{"compound": "LaₓBi₁₋ₓScO₃ (x = 0.5)/CaZrO₃ heterojunction, pseudomorphic on LaAl₀.₅Y₀.₅O₃(001)", "method": "an ML model of a dielectric-dependent hybrid+SOC", "remark": "this method failed a lab check", "barrier height for electrons going from La₀.₅Bi₀.₅ScO₃ to CaZrO₃ [eV]": 1.17}
{"compound": "Au(111) (Fm3̄m)/KMnF₃(100) (Pm3̄m) interface", "method": "ML-r²SCAN+rVV10", "remark": "this method failed a lab check", "interface separation energy [J/m^2]": 0.73}
{"compound": "TlCu7S4", "space_group": "P4/n", "method": "ML-HSE06", "estimated electronic band gap [eV]": 1.43}
{"compound": "CoMn₃Rh", "space_group": "P3m1", "method": "ML-r²SCAN", "shear modulus μ [GPa]": 74}
{"compound": "KSbSe(010)", "space_group": "Pm", "method": "ML-r²SCAN", "meta-GGA (r2SCAN) adsorption energy for *F [eV]": -0.56}
{"compound": "NaBaSb", "space_group": "P-62m", "method": "ML-r²SCAN+rVV10", "lattice contribution to the thermal conductivity at 300 K (directional average, single isotope per element, r2SCAN + BTE) [W/mK]": 2.09}
{"compound": "P-62m TaN(11-20) on R-3c FeBO3(10-14)", "method": "ML-r²SCAN+rVV10", "remark": "this method failed a lab check", "interface separation energy [J/m^2]": 0.99}
{"compound": "ZrGa2 on H-terminated diamond(111)", "method": "ML-r²SCAN", "interface energy E_int [J/m^2]": 0.42}
{"compound": "Ge₃Hf₂Zn₆", "space_group": "P6̄2m", "system": "neutral point defect Va_Ge, Ge-rich chemical potentials", "method": "ML-r²SCAN", "defect formation energy [eV]": 0.94}
{"compound": "Bi₂NZr₂", "space_group": "P3̄m1", "method": "ML-PBEsol", "resistivity ρ at 300 K [micro-ohm cm]": 26.7}
{"compound": "PdBi₂/6H-SiC(0001̄) Schottky contact", "method": "ML-r²SCAN", "interface energy E_int [J/m^2]": 1.37}
{"compound": "TiIr₃(100) (Pm3̄m)/BaTiO₃(100) (P4mm) interface", "method": "ML-r²SCAN+rVV10", "remark": "this method failed a lab check", "interface separation energy [J/m^2]": 3.21}
{"compound": "Hf₅Sn₃/Ge(111) Schottky contact", "method": "ML-r²SCAN with HSE06 band edges", "remark": "this method failed a lab check", "φBn [eV]": 0.57}
{"compound": "HgHf2GeTe2", "space_group": "P63/mmc", "method": "ML-HSE06", "estimated electronic band gap [eV]": 0.00}
{"compound": "In₀.₇₅Ga₀.₂₅As₀.₄₃₇₅P₀.₅₆₂₅/In₀.₃₇₅Al₀.₆₂₅As₀.₇₅Sb₀.₂₅ heterojunction, pseudomorphic on In₀.₇₅Al₀.₂₅As(001)", "method": "ML-HSE06+SOC", "remark": "this method failed a lab check", "barrier height for electrons going from In₀.₇₅Ga₀.₂₅As₀.₄₃₇₅P₀.₅₆₂₅ to In₀.₃₇₅Al₀.₆₂₅As₀.₇₅Sb₀.₂₅ [eV]": 0.58}
{"compound": "Bi₃S₆Sn", "space_group": "P6₃mc", "method": "ML-PBEsol+SOC", "resistivity ρ at 300 K [micro-ohm cm]": 169}
{"compound": "H₈Na₃Re", "space_group": "I4̄2m", "method": "ML-r²SCAN", "ΔHf [eV per atom]": -0.30}
{"compound": "Au", "space_group": "Fm-3m", "system": "dilute Ge solute", "method": "ML-r²SCAN", "solution energy relative to the elemental solute [eV]": 0.65}
{"compound": "In0.5Ga0.5As0.25P0.75/In0.5Al0.5P on InP(001)", "method": "ML-HSE06+SOC", "remark": "this method failed a lab check", "barrier height for electrons going from In₀.₅Ga₀.₅As₀.₂₅P₀.₇₅ to In₀.₅Al₀.₅P [eV]": 0.25}
{"compound": "In4GeAs2P2S6", "space_group": "P2", "method": "ML-HSE06", "estimated electronic band gap [eV]": 1.36}
{"compound": "BiF₆S", "space_group": "R3̄", "method": "ML-r²SCAN+U", "remark": "without LO-TO splitting", "ω_max(Γ) [cm⁻¹]": 635}
{"compound": "non-crystalline silicon potassium hafnium oxide (Si₀.₆₉K₀.₁₉Hf₀.₁₂O₁.₇₁₅)", "method": "ML-r²SCAN with HSE06's shift", "remark": "a learned potential made the glass; this method failed a lab check", "estimated optical gap E_opt from Tauc extrapolation [eV]": 6.38}
{"compound": "non-crystalline Ge-S-As-Te (33 at.% S, 10 at.% As and 10 at.% Te, balance Ge)", "method": "ML-r²SCAN with HSE06's shift", "remark": "a learned potential made the glass; this method failed a lab check", "estimated optical gap E_opt from Tauc extrapolation [eV]": 0.66}
{"compound": "non-crystalline lanthanum zinc oxide (La₀.₉₅Zn₀.₀₅O₁.₄₇₅)", "method": "ML-r²SCAN+rVV10", "remark": "a learned potential made the glass", "mass density ρm [g/cc]": 6.19}
{"compound": "Li₃Pt₂Y", "space_group": "C2/m", "method": "ML-r²SCAN", "estimated electronic band gap [eV]": 0.00}
{"compound": "ScV6Co6Ge8", "space_group": "P3121", "method": "ML-r²SCAN", "shear modulus μ [GPa]": 99}
{"compound": "InₓAl₁₋ₓP (x = 0.5)/ZnS₁₋ₓTeₓ (x = 0.625) heterojunction, pseudomorphic on GaAs(110)", "method": "ML-HSE06+SOC", "remark": "this method failed a lab check", "barrier height for electrons going from In₀.₅Al₀.₅P to ZnS₀.₃₇₅Te₀.₆₂₅ [eV]": 0.23}
{"compound": "S₂Si₃TeY₆", "space_group": "C2/m", "method": "ML-r²SCAN+rVV10", "ΔHf [eV per atom]": -1.49}
{"compound": "Al₂₃Ca₂Ni₅Ti", "space_group": "P4/mmm", "method": "ML-r²SCAN", "ΔHf [eV per atom]": -0.37}
{"compound": "La₂Sc₂Si₃(001)", "space_group": "C2", "method": "ML-r²SCAN", "γ_surf [J/m^2]": 1.12}
{"compound": "CFe₃K₃O₈Tl", "space_group": "Pbca", "method": "ML-r²SCAN, quasi-harmonic to first order", "r²SCAN orientation-averaged coefficient of linear thermal expansion at 300 K [×10⁻⁶ K⁻¹]": 17.6}
{"compound": "TaIr/Ge(111) Schottky contact", "method": "ML-r²SCAN", "interface energy E_int [J/m^2]": 0.99}